Approximate values from a learned model for real and hypothetical materials (not calculations):

ML-r2SCAN gives the (1 0 1) surface of CaPdGa [Pnma] a vacuum work function of 2.79 eV.
ML-r2SCAN predicts that the (011̄2) surface of Lu₂Pd₃Te [R3̄m] has a vacuum work function of 3.84 eV.
ML-r2SCAN predicts that the (1 1 1) surface of Ru₂ZrSc [P4/mmm] has a vacuum work function of 4.06 eV.
ML-r2SCAN gives the (2 3 0) surface of RbAu₂Zn [Pmna] a vacuum work function of 3.02 eV.